At the ML-DFT-r2SCAN level, Zn7Cr6Re7Ag2 in No. 63 shows a resistivity at 300 K of 53 μΩ cm.
According to ML-DFT-r2SCAN, Co3Ir2Ga4Al2 in No. 164 has a plasma frequency of 4.12 eV.
According to ML-r2SCAN+rVV10 with HSE06 band edges, a monoclinic Ta2O5 (111)/hexagonal MoSe2 (0001) junction has a valence offset (film less substrate) of -2.57 eV.
According to ML-HSE06, on the structure from r2SCAN+rVV10, PtNbONS2 in No. 160 has an electronic permittivity in HSE06 of 10.9.